Machine-learning estimates, not calculations

Compound  Symmetry  Case  Method  Result
HfO2  P21/c  0 state of interstitial Cd, monoclinic  surrogate r2SCAN  migration energy 2.19 eV
zinc-blende InP  -  nearest-neighbour configuration of Ca at a site normally held by In and the O-on-P substitution  surrogate HSE06  binding energy at E_F = the conduction band's bottom 0.98 eV
wurtzite GaN  -  nearest-neighbour pair of the Cu-on-Ga substitution and a vacancy on the Ga sublattice  ML-HSE06  complex binding energy, Cu_Ga(0) + v_Ga(+1) → Cu_Ga–v_Ga(+1) 1.47 eV
wurtzite AlN  -  +1 state of mobile interstitial Bi  ML-HSE06  activation energy for migration 1.24 eV